# Learned estimates of DFT results for materials that may not exist

Q: What does ML-r2SCAN give for MnSb$_2$VTe$_6$(0 0 1) surface (I4$_1$/amd, No. 141)?
A: The work function is 4.85 eV.

Task: estimate the ML-r2SCAN+rVV10 result for amorphous Si43Y33B18N6 oxynitride with 23% N (remark: a learned potential made the glass).
Answer: formation energy -2.72 eV/atom

Task: estimate the ML-PBEsol result for Ni$_{24}$Si$_7$Sb (P6$_3$/mmc, No. 194).
Answer: bulk modulus 231 GPa

Q: What does ML-r2SCAN+rVV10 give for I41/a CaWO4(001) on P63/mmc CuAlO2(10-10) (remark: this method failed a lab check)?
A: The work of separation is 0.74 J/m².

Q: What does ML-r2SCAN+rVV10 give for Rb$_2$GeS$_3$ (C2/m, No. 12) (300 K)?
A: The isotopically pure lattice thermal conductivity is 0.64 W/(m K).

Task: estimate the ML-r2SCAN result for the dilute limit of Cr doping in Fe (Fm$\bar{3}$m, No. 225).
Answer: heat of solution from its element 0.17 eV

Task: estimate the ML-HSE06 result for Sr$_8$Bi$_5$Cl (strontium bismuth chloride) (I$\bar{4}$, No. 82).
Answer: predicted band gap 1.01 eV

Q: What does ML-HSE06 give for IrPS (Pca2$_1$, No. 29)?
A: The electronic permittivity is 11.8.